Surrogate-model predictions for materials that may not exist.

Formula & Space group & Theory & Result \\
\hline
monoclinic ordered K$_{0.2}$Na$_{0.8}$Cl & C2/m, #12 & ML-r2SCAN meta-GGA & r2SCAN high-frequency relative permittivity 2.36 \\
monoclinic CuSi$_{23}$O$_{48}$ & C2, #5 & ML-HSE06 hybrid DFT & high-frequency dielectric constant 2.48 \\
monoclinic BaSr$_3$Tl$_4$V$_4$O$_{20}$ & C2/c, #15 & ML-r2SCAN meta-GGA & high-frequency dielectric constant 4.36 \\
orthorhombic ZnV$_2$O$_6$ & Pnma, #62 & ML-r2SCAN meta-GGA & high-frequency dielectric constant 5.64 \\
KScP2O7 & P21/c & ML-r2SCAN meta-GGA & r2SCAN high-frequency relative permittivity 2.58 \\
K6PbSe4 & P63mc & ML-r2SCAN meta-GGA & high-frequency dielectric constant 3.84 \\
tetragonal Li$_4$MnAg$_2$O$_4$ & P4$_2$/nmc, #137 & ML-HSE06 hybrid DFT & high-frequency dielectric constant 4.11 \\
K2ZrS3 & C2/m & ML-r2SCAN meta-GGA & r2SCAN high-frequency relative permittivity 4.95 \\
trigonal SrZnSnF$_6$ & P312, #149 & ML-r2SCAN meta-GGA & high-frequency dielectric constant 2.62 \\
monoclinic Ni$_2$Mn$_3$O$_8$ & C2/m, #12 & ML-r²SCAN+U and HSE06 & high-frequency dielectric constant 5.99 \\
triclinic Tl$_2$Ba$_2$Mg$_{11}$Sb$_2$F$_{34}$ & P$\bar{1}$, #2 & ML-r2SCAN meta-GGA & r2SCAN high-frequency relative permittivity 2.36 \\
monoclinic SbBiO$_3$ & Cc, #9 & ML-r²SCAN and r²SCAN+rVV10 & high-frequency dielectric constant 5.29 \\
cubic YCu$_3$O$_6$ & Ia$\bar{3}$, #206 & ML-r²SCAN and HSE06 & high-frequency dielectric constant 8.5 \\
monoclinic Ca$_4$Cd$_8$Te$_9$Se$_3$ & Cc, #9 & ML-r²SCAN+rVV10 and HSE06 & high-frequency dielectric constant 6.01 \\
Sr(SCN)2 & C2/c & ML-r2SCAN meta-GGA & high-frequency dielectric constant 3.22 \\
monoclinic C$_{14}$H$_8$Cl$_2$O$_2$ & P2/c, #13 & ML-HSE06 hybrid DFT & high-frequency dielectric constant 3.20 \\